Calculated results with some random noise added

Calculations on F_O–Al_Hf in ferroelectric orthorhombic HfO2 with approximate HSE06 (remark: the host may rearrange around Al_Hf–F_O(+2)) yield a trap level Et − Ev (2+/+) of 0.52 eV.